Crystal, Symmetry, Case, Theory, Remark, Result
NiN on amorphous HfO2, -, -, ML-r2SCAN, a learned potential made the glass, unrelaxed work of separation 1.68 J/m²
monoclinic BaHgI₄, C2/m, -, ML-r2SCAN+rVV10, -, hole mass 1.24 m_e
Ti₃Pb/ZrO₂ stack, -, -, ML-r2SCAN, a learned potential made the glass, unrelaxed work of separation 2.67 J/m²
beta-HgB₄O₇, -, -, ML-r2SCAN, -, estimated band gap 2.54 eV
cubic Sr₄Si₇, P4̄3m, -, ML-r2SCAN, -, estimated band gap 0.25 eV
"P42/mnm CoF2(100) on Fd-3m Ge(110), fit 2", -, -, ML-r2SCAN+rVV10, this method failed a lab check, work of separation 0.93 J/m²
trigonal ScGa₃S₆, P3₁, -, ML-r2SCAN, -, shear modulus 18.7 GPa
monoclinic Cs₂Hg₂CdTe₃S, C2/m, -, ML-r2SCAN, -, electronic permittivity 5.93
ZnTe/MgSe0.875Te0.125 on InP(001), -, -, ML-HSE06+SOC, this method failed a lab check, hole barrier from the first layer into the second 1.49 eV
Mg₄Ta₂O₉(0001) [P3̄c1]/InGaN₂(100) [Pmc2₁] [wurtzite (11-20)] heterojunction, -, -, ML-r2SCAN+rVV10 with HSE06 band edges, -, valence offset (film less substrate) -2.54 eV
monoclinic AgSe₅, C2/m, -, ML-rev-vdW-DF2, -, formation energy 0.08 eV/atom
Rh3Te2 on Si(111), -, -, ML-r2SCAN with HSE06 band edges, this method failed a lab check, electron barrier 0.58 eV
BaNaMg6As5, P-1, at 300 K, ML-r2SCAN, -, isotopically pure lattice thermal conductivity 1.33 W/(m K)
junction between MgS₁₋ₓTeₓ (x = 0.0625) and InₓGa₁₋ₓP (x = 0.4375) on GaAs(110), -, -, ML-HSE06+SOC, this method failed a lab check, hole barrier from the first layer into the second -1.37 eV
hexagonal Y₂AlSe(101̄0) surface, P6₃/mmc, -, ML-r2SCAN+rVV10, -, work function 3.20 eV
monoclinic RbHg₃Cl₇, C2/m, -, ML-HSE06, -, estimated band gap 3.54 eV
F-43m GaSb(111)A on R-3m AgScO2(0001), -, -, ML-r2SCAN+rVV10 with HSE06 band edges, -, valence offset (film less substrate) 1.87 eV
amorphous Lu₀.₃₇La₀.₃₆P₀.₂₇O₁.₄₉N₀.₁₈, -, -, ML-r2SCAN, a learned potential made the glass, static dielectric constant 16.1
triclinic V₂Zn₂Ga₂O₉, P1̄, -, ML-r2SCAN+U, -, shear modulus 70 GPa
c-BN(110)–Co interface, -, -, ML-r2SCAN, -, interface energy 4.53 J/m²
monoclinic BiIn₃Se₆(1 0 2̄) surface, P2₁/m, -, an ML model of the study of adsorption in HSE06+D4 (starting from r2SCAN+rVV10's structures), -, adsorption energy of CO by HSE06+D4 -0.27 eV
c-BN(110)–Pd interface, -, -, ML-r2SCAN, -, interface energy 3.54 J/m²
monoclinic Li₂Hf₆Os₅Cu₂Sb₆, C2, -, ML-r2SCAN, -, formation energy -0.53 eV/atom
monoclinic Ba₃U₄Si₄Mo₂O₂₆, C2/m, -, ML-r2SCAN+U, -, hole mass 11.8 m_e